Estimates from a network trained on simulations for real and hypothetical materials

ML-r2SCAN+SOC run on C₁₃H₉Cu₂Ta₃O₄ (space group Pc) finished: conduction spin splitting = 4.6 meV
ML-r2SCAN+SOC run on Bi3YO6 (space group R-3) finished: conduction spin splitting = 0.0 meV
ML-r2SCAN+SOC run on AgCdF3 (space group C2/c) finished: conduction spin splitting = 0.0 meV
ML-r2SCAN+SOC run on Th₃Pd₃Sb₄ (space group I4̄3d) finished: conduction spin splitting = 0.1 meV
ML-r2SCAN+SOC run on C₃H₄CaN₇S (space group P1̄) finished: conduction spin splitting = 0.0 meV
ML-r2SCAN+SOC run on K₂YBi₃S₇ (space group Cmcm) finished: conduction spin splitting = 0.0 meV
ML-r2SCAN+SOC run on Al₂TaSbO₈ (space group Cmmm) finished: conduction spin splitting = 0.0 meV
ML-r2SCAN+SOC run on KCuS₅ (space group Cm) finished: conduction spin splitting = 3.3 meV